Surrogate-model predictions

P4132 Mo3Al2C(110) on Fddd Sc2Se3(001) by ML-r2SCAN+rVV10 (remark: this method failed a lab check: work of separation) -> ideal work of separation (W_sep) 1.4 J m⁻²
tetragonal strontium disulfide (112)/rhombohedral KSmS2 (10-14) stack by ML-r2SCAN+rVV10 -> ideal work of separation (W_sep) 0.6 J m⁻²
orthorhombic zirconia (100)/orthorhombic AlGaN2 (010) [wurtzite (10-10)] stack by ML-r2SCAN+rVV10 -> ideal work of separation (W_sep) 1.69 J m⁻²
Al-terminated 312 MAX-structured titanium aluminum carbide 312 (0001) covered by iridium (001) by ML-r2SCAN+rVV10 (remark: this method has passed no lab check, and failed one on pairs that react) -> separation work 5.71 J m⁻²
tetragonal copper gallium diselenide (110)/cubic lithium zinc phosphide (110) stack by ML-r2SCAN+rVV10 -> ideal work of separation (W_sep) 1.33 J m⁻²
cubic MgCu2 (111)/hexagonal ThNi2 (10-11) stack by ML-r2SCAN+rVV10 -> ideal work of separation (W_sep) 2.87 J m⁻²
sinoite-structured disilicon dinitride oxide (010) covered by osmium (0001) by ML-r2SCAN+rVV10 (remark: this method failed its lab check) -> separation work 2.51 J m⁻²
hexagonal NbAu2 (11-20)/tetragonal copper aluminum disulfide (101) stack by ML-r2SCAN+rVV10 (remark: this method failed a lab check: work of separation) -> ideal work of separation (W_sep) 1.59 J m⁻²
orthorhombic Nb3B4 (001)/trigonal Co2AlSi2 (0001) stack by ML-r2SCAN+rVV10 -> ideal work of separation (W_sep) 4.35 J m⁻²
hexagonal zinc (0001)/orthorhombic silver sulfate (001) stack by ML-r2SCAN+rVV10 (remark: this method failed a lab check: work of separation) -> ideal work of separation (W_sep) 0.86 J m⁻²
P6222 TaGe2(10-10) on Pm-3m Ni3Si(110) by ML-r2SCAN+rVV10 -> ideal work of separation (W_sep) 4.44 J m⁻²
R-3m LiCoO2(10-14) on Pbca ZnSb(100) by ML-r2SCAN+rVV10 -> ideal work of separation (W_sep) 0.61 J m⁻²
tetragonal iridium oxide (100)/cubic NdPt2 (110) stack by ML-r2SCAN+rVV10 -> ideal work of separation (W_sep) 3.87 J m⁻²
B-terminated aluminium diboride-structured magnesium diboride (0001) covered by potassium (110) by ML-r2SCAN+rVV10 (remark: this method has passed no lab check, and failed one on pairs that react) -> separation work 1.73 J m⁻²
cubic K3OI (100)/hexagonal silicon nitride (10-10) stack by ML-r2SCAN+rVV10 -> ideal work of separation (W_sep) 2.26 J m⁻²
tetragonal zirconium silicon selenide (001)/hafnium oxide (010) [Pbca] stack by ML-r2SCAN+rVV10 (remark: this method failed a lab check: work of separation) -> ideal work of separation (W_sep) 1.11 J m⁻²